At the ML-r2SCAN+rVV10 level, SiCN:H glass (14 at.% Si, 64 at.% C, 10 at.% N and 12 at.% H, density 2.891 g/cm³) (remark: a learned potential made the glass) shows a Young's modulus (Y) of 365 GPa.
At the ML-r2SCAN on a learned potential's paths level, Ra hopping between interstitial positions in Ra2SrSb4P2O18 [No. 9] (ion charge: 2, path: the easiest) shows an activation energy for migration of 1.5 eV.